Estimated by a model fitted to DFT

Crystal & Space group & Case & Functional & Remark & (+/3+) level relative to the valence band maximum [eV] \\
\hline
zincblende ZnS & F-43m, no. 216 & Na_i–C_Zn pair & ML-HSE06 & shallow levels aren't counted & 1.07 \\